Q: What does ML-RPBE give for MgAl2SiAs4(102) [I-42m, No. 121]?
A: The H adsorption energy (RPBE) is -0.03 eV.